Estimates for ideal, clean interfaces

compound  theory  remark  result
hexagonal Er(0001)/orthorhombic SrSn(001) stack  ML-predicted r²SCAN+rVV10  -  work of interfacial separation 1.63 J m⁻²
SiO2(101) [P4_12_12]/rhombohedral CaPtF6(01-12) stack  ML-predicted r²SCAN+rVV10  -  work of interfacial separation 1.74 J m⁻²
I4/mcm Ta2Si(101) on C2/m CuAl(001)  ML-predicted r²SCAN+rVV10  -  work of interfacial separation 3.54 J m⁻²
cubic RuAl(100)/tetragonal Sn(110) stack  ML-predicted r²SCAN+rVV10  -  work of interfacial separation 4.02 J m⁻²
trigonal Se(10-10)/tetragonal Ca2ZnN2(110) stack  ML-predicted r²SCAN+rVV10  -  work of interfacial separation 0.59 J m⁻²
Cd(0001) deposited on V-terminated A15-type V3Si(111)  ML-predicted r²SCAN+rVV10  this method has passed no lab check, and failed one on pairs that react  work of separation (WoS) 2.38 J m⁻²
cubic HfN(100)/tetragonal CrO2(100) stack  ML-predicted r²SCAN+rVV10  -  work of interfacial separation 3.54 J m⁻²
orthorhombic MoGe2(001)/cubic NaCl(110) stack  ML-predicted r²SCAN+rVV10  this method failed a lab check: work of separation  work of interfacial separation 0.54 J m⁻²
Ti(0001) deposited on V-terminated cubic perovskite-type SrVO3(001)  ML-predicted r²SCAN+rVV10  this method has passed no lab check, and failed one on pairs that react  work of separation (WoS) 3.99 J m⁻²
cubic Si(111)/rhombohedral Bi2GeTe4(0001) stack  ML-predicted r²SCAN+rVV10  -  work of interfacial separation 0.92 J m⁻²
tetragonal AgYTe2(100)/cubic LiCl(100) stack  ML-predicted r²SCAN+rVV10  -  work of interfacial separation 0.17 J m⁻²
P21/m HfTe3(001) on C2/m ZnV2O6(10-1)  ML-predicted r²SCAN+rVV10  this method failed a lab check: work of separation  work of interfacial separation 0.3 J m⁻²